# Approximate values from a learned model (not first-principles results)

We ran ML-r2SCAN + SOC on GeLi3O7Pb2Rb in P21, monoclinic and found that its spin-splitting coefficient α for conduction electrons is 0.1188 eV Å. When GeO9SbY3 in P2/c, monoclinic is calculated with ML-r2SCAN + SOC, the spin-splitting coefficient α for conduction electrons is 0.0000 eV Å. When Sr4Nb2H6PtO14 in P3 is calculated with ML-r2SCAN + SOC, the spin-splitting coefficient α for conduction electrons is 0.0799 eV Å. When Ga2O5Sn2 in Imm2, orthorhombic is calculated with ML-r2SCAN + SOC, the spin-splitting coefficient α for conduction electrons is 0.1311 eV Å. We ran ML-r2SCAN + SOC on O24Ti7Zr5 in Pc, monoclinic and found that its spin-splitting coefficient α for conduction electrons is 0.0480 eV Å. When K2Ni(TeO3)2 in R-3m is calculated with ML-r2SCAN + SOC, the spin-splitting coefficient α for conduction electrons is 0.0000 eV Å. We ran ML-r2SCAN + SOC on AsBa4Cl2P in P2/m, monoclinic and found that its spin-splitting coefficient α for conduction electrons is 0.0000 eV Å. We ran ML-r2SCAN + SOC on C6H16N2O10Te2Y2 in P-1, triclinic and found that its spin-splitting coefficient α for conduction electrons is 0.0000 eV Å. When C17H13Cl3O2S in P-1, triclinic is calculated with ML-r2SCAN + SOC, the spin-splitting coefficient α for conduction electrons is 0.0000 eV Å. When CeO5S in C2/c, monoclinic is calculated with ML-r2SCAN + SOC, the spin-splitting coefficient α for conduction electrons is 0.0000 eV Å. When Mg2MnO4V in Pmma, orthorhombic is calculated with ML-r2SCAN + SOC, the spin-splitting coefficient α for conduction electrons is 0.0000 eV Å. We ran ML-r2SCAN + SOC on BeFeNa6Si4 in P21/c, monoclinic and found that its spin-splitting coefficient α for conduction electrons is 0.0000 eV Å. When NbO4Rh in Imma, orthorhombic is calculated with ML-r2SCAN + SOC, the spin-splitting coefficient α for conduction electrons is 0.0000 eV Å. When C6H15ClN2O in P-1, triclinic is calculated with ML-r2SCAN + SOC, the spin-splitting coefficient α for conduction electrons is 0.0000 eV Å. When caesium molybdate in Pnma, orthorhombic is calculated with ML-r2SCAN + SOC, the spin-splitting coefficient α for conduction electrons is 0.0000 eV Å. We ran ML-r2SCAN + SOC on Y3NTe3 in P4/ncc and found that its spin-splitting coefficient α for conduction electrons is 0.0000 eV Å. When B14Ca3Mo12O49 in C2/c, monoclinic is calculated with ML-r2SCAN + SOC, the spin-splitting coefficient α for conduction electrons is 0.0000 eV Å. When CuLaSSe2Sn in Cmcm, orthorhombic is calculated with ML-r2SCAN + SOC, the spin-splitting coefficient α for conduction electrons is 0.0000 eV Å. We ran ML-r2SCAN + SOC on Cu2O4Zn in Pbcm, orthorhombic and found that its spin-splitting coefficient α for conduction electrons is 0.0000 eV Å. When F10O2Sn3Sr in C2/m, monoclinic is calculated with ML-r2SCAN + SOC, the spin-splitting coefficient α for conduction electrons is 0.0000 eV Å. When Hf(TeO3)2 in P21 is calculated with ML-r2SCAN + SOC, the spin-splitting coefficient α for conduction electrons is 0.3230 eV Å. We ran ML-r2SCAN + SOC on C15H12Cr6OPbPo2 in P-1, triclinic and found that its spin-splitting coefficient α for conduction electrons is 0.0000 eV Å. When KAuI2Br in I4/mmm is calculated with ML-r2SCAN + SOC, the spin-splitting coefficient α for conduction electrons is 0.0000 eV Å. When C4H6CdClN2O4P in P-1 is calculated with ML-r2SCAN + SOC, the spin-splitting coefficient α for conduction electrons is 0.0000 eV Å. When MgRb2S4Zn2 in C2/m, monoclinic is calculated with ML-r2SCAN + SOC, the spin-splitting coefficient α for conduction electrons is 0.0000 eV Å. When thallium(I) hexafluorosilicate in P-3m1, trigonal is calculated with ML-r2SCAN + SOC, the spin-splitting coefficient α for conduction electrons is 0.0000 eV Å. We ran ML-r2SCAN + SOC on CsGa2H8K in R-3, rhombohedral and found that its spin-splitting coefficient α for conduction electrons is 0.0000 eV Å. We ran ML-r2SCAN + SOC on AtBr10Hg4RbSe2 in Pm, monoclinic and found that its spin-splitting coefficient α for conduction electrons is 0.2523 eV Å. When YIn2N3 in Cmc21 is calculated with ML-r2SCAN + SOC, the spin-splitting coefficient α for conduction electrons is 0.0781 eV Å. We ran ML-r2SCAN + SOC on O6PdTeZn in P-31c, trigonal and found that its spin-splitting coefficient α for conduction electrons is 0.0000 eV Å. We ran ML-r2SCAN + SOC on Cd2Pb3Se4O in C2/m and found that its spin-splitting coefficient α for conduction electrons is 0.0000 eV Å. When N4PaYZn2 in P-3m1, trigonal is calculated with ML-r2SCAN + SOC, the spin-splitting coefficient α for conduction electrons is 0.0000 eV Å.